Estimates, from a fitted model

# ML-estimated volume per atom V₀ [Å³]; ML-estimated formation enthalpy [eV atom⁻¹]
Cs₂UCl₄O₄: 26.9 -2.15
Th₀.₈U₀.₂CuSb₂: 23.8 -0.67
BaU₃H₄S₁₂: 22.0 -1.15
Ni₄U: 13.38 -0.26
U₆AgSbSe₁₆O₆F₃₀ (P1̄): 19.27 -2.22
Ce0.04Pu0.96Mn2: 16.21 -0.14
UH4Cl2O4: 14.30 -1.72
U2TeS2: 24.9 -1.66
ScU₃Bi₅ (P6₃/mcm): 27.8 -0.53
NdNpH₅TeF₅: 13.09 -2.21
Ba₄Th₃Ag₂Sn₂O₁₅: 15.88 -2.86
Sr₃Am₄O₉: 15.83 -3.36
KPuNO₅: 14.81 -2.08
NaUSe₂: 25.8 -1.58
La₂U₂Te₉: 30.6 -1.19
ThTeMoO₇: 14.42 -2.37
UPd2In: 19.73 -0.58
Li2U2Mn3O23: 16.06 -1.60
NpZn₂O₂: 14.12 -1.98
CsUB₅ClO₁₁: 14.48 -2.71
U3Si4N6O10: 14.78 -2.36
PuH₁₀C₁₀I₄N₂O₂: 16.11 -0.35
PuMgO₃: 12.09 -3.31
CsNpRbS₃: 31.9 -1.74